Estimates, from a fitted model

Each compound, then its ML-estimated band gap [eV]
Ba0.97Mg0.03Te 3.20
BaAg2Se2 1.63
CuGa0.12In0.88Te2 (I-42d, no. 122) 1.02
LiYFeS3 1.30
SnNF 2.63
Ca4LiAuO6 2.89
Mg0.93Zn2.022Ga0.047As0.001O3 3.91
FeI3 (iron(III) iodide) 2.65
Pr3BrO4 4.26
Nd2O2IBr 4.55
B12Ga 1.89
Sc0.8Nb2Fe0.2NO5 1.58
Sr3P0.79As3.21 (Fdd2) 0.95
Al0.26Ga0.74As 1.75
Be0.35Zn0.65O 4.39
Cr2PbS4 0.94
SrIr2O5 0.29
CsPbCl2.3Br0.7 2.79
NiCd5O6 (Fm-3m) 2.13
CdTeI 2.03
Lu(GaS2)3 2.95
Te0.75Se0.25 0.66
Mg0.291Ni0.679Ga1.98O4 4.01
Sm3Co2SbSn2O9 1.67